# Predictions of a model fitted to DFT for materials that may not exist (not calculations)

Ni(001) deposited on B-terminated Mo2B(001); ML-r2SCAN+rVV10 (remark: this method failed a lab check); work of separation: 4.93 J/m2
La6CuNi6AsS3 (space group Pc), Ni migration by the vacancy mechanism, charge: -2, path: the easiest; ML-HSE06 on a learned potential's paths; migration barrier: 1.06 eV
amorphous Zn54Si46 oxide; ML-r2SCAN+rVV10 (remark: a learned potential made the glass); formation energy: -2.35 eV/atom
tetragonal Nb2NiN4 (space group P4_122); ML-r2SCAN; electron effective mass: 0.82 m0
Rh(100) contact to 1L-GaS; ML-r2SCAN+rVV10 with HSE06 band edges (remark: this method failed a lab check); electron injection barrier: 1.05 eV
amorphous Sn21Si79; ML-r2SCAN+rVV10 (remark: a learned potential made the glass); density (d): 4.16 g/cm³
Pb7Bi2F20 (space group Imm2); ML-r2SCAN+rVV10; bulk modulus B_0: 67 GPa
TiAsAl2 (space group P4/nmm); ML-r2SCAN; ΔH_f: -0.48 eV/atom
SrGd2O4(100) covered by SrGa4(101); ML-r2SCAN+rVV10 (remark: this method failed a lab check); work of separation: 1.13 J/m2
cubic Rh2Pd2Sn3Ni2Ga3 (space group P-43m); ML-HSE06; estimated band-gap energy: 0.00 eV
rhombohedral Al2CuSiTe6 (space group R3); ML-r2SCAN+U; bulk modulus B_0: 31.3 GPa
rhombohedral NdKS2 (space group R-3m); ML-r2SCAN+rVV10; electron effective mass: 0.57 m0
GaAs/In0.375Al0.625As0.125P0.875 heterostructure on In0.486Ga0.514As(110); ML-HSE06 + SOC (remark: this method failed a lab check); VBO (first layer relative to the second layer): 0.65 eV
amorphous Ti–B alloy (82 at.% Ti and 18 at.% B, 2.394 g/cc); ML-r2SCAN+rVV10 (remark: a learned potential made the glass); formation energy: 0.02 eV/atom
triclinic Ni2SrBaO4 (space group P-1); ML-r2SCAN; ε_inf: 4.85
rhombohedral PtAg2F6 (space group R-3); ML-HSE06; estimated band-gap energy: 4.11 eV